{"compound": "TaLiSiO5", "space_group": "C2/c", "method": "ML-r2SCAN shifted to the HSE06 gap", "refractive index at long wavelengths": 1.85}